Output of a DFT surrogate for materials that may not exist

With ML-r2SCAN, we obtain for the tetragonal CsCaGd2AlTiO8 (001) surface in P-421m a VBM depth below vacuum of 2.80 eV.
Calculations on orthorhombic K2GeTe3 in Cmc21 with ML-r2SCAN+rVV10 yield a predicted band gap Eg of 0.93 eV.
With ML-PBEsol, we obtain for tetragonal Ga27AsN26 in I-4m2 a formation enthalpy of -0.51 eV per atom.
Calculations on monolayer PdS2 supported on IrO2 (110) with ML-r2SCAN+rVV10 with HSE06 band edges (remark: this method failed a lab check) yield an n-type Schottky barrier of 1.14 eV.